1. Zr3RhTe (Cmcm): ML-r2SCAN optical absorption per unit volume of a small spherical particle in water between 700 and 1350 nm 4.75 μm²/μm³
2. Er3Pd20P6 (Fm-3m): ML-r2SCAN energy of the lowest-lying plasmon 16.4 eV